Estimated by a model fitted to DFT

ZnAl2O4 (111)/TiS3 (10-1) junction by ML-predicted r2SCAN+rVV10 => ideal work of separation (W_sep) 1.15 J/m²
CaWO4 (001)/SnSb2Te4 (0001) junction by ML-predicted r2SCAN+rVV10 => ideal work of separation (W_sep) 0.26 J/m²